Predictions of a model fitted to DFT for real and hypothetical materials (not calculations).

At the ML model of a dielectric-dependent hybrid + SOC level, the β-(Al$_{0.625}$Ga$_{0.375}$)$_2$O$_3$/β-(Al$_{0.375}$Ga$_{0.625}$)$_2$O$_3$ interface, coherently strained to (001)-oriented β-Ga$_2$O$_3$ (remark: this method failed a lab check) shows an electron barrier from the first layer into the second of -0.47 eV.
At the ML-r2SCAN level, amorphous Co61Nb8Si13C18 (remark: a learned potential made the glass) shows a density of 7.77 g/cm³.
At the ML-r2SCAN level, La$_5$Tl$_2$ (space group #62) shows a predicted band gap of 0.00 eV.
According to ML-r2SCAN, the (010) surface of Cr3PdN (space group P2/c) has a work function of 4.14 eV.
At the ML-HSE06 level, a magnesium-for-copper substitution (MgCu) in Cs$_2$Gd$_4$Cu$_4$S$_9$ (space group #12) (remark: further charges may be stable) shows a transition level above valence band (+1/0) of 1.97 eV.
At the ML-r²SCAN with HSE06's shift level, glassy Si$_{0.62}$La$_{0.2}$Zr$_{0.18}$O$_{1.9}$ (remark: a learned potential made the glass; this method failed a lab check) shows a predicted Tauc gap of 5.97 eV.
According to ML-r2SCAN, FeNi$_3$B$_2$Sb$_2$Rh$_4$ (space group #123) has a formation energy of -0.24 eV per atom.
At the ML-r2SCAN level, a (100)-oriented dicesium dimolybdate surface (space group #15) shows a surface energy of 0.15 J/m².
At the ML-r2SCAN level, a (010)-oriented Rh$_3$Ir surface (space group #65) shows an adsorption energy of C by r2SCAN of 1.33 eV.
At the ML-r²SCAN+rVV10 level, a (10$\bar{1}$2)-oriented Sc$_2$LaO$_2$ surface (space group #164) shows a surface energy of 1.07 J/m².
At the ML-HSE06 level, RbNaTiO$_3$ (space group #63) (remark: without LO-TO splitting) shows a highest zone-center phonon frequency of 810 cm⁻¹.
At the ML-r²SCAN on a learned potential's paths level, Cu migration by the interstitial mechanism in Cu2HfO4 (space group Imma) (charge: 2, path: the easiest) shows a migration barrier of 0.31 eV.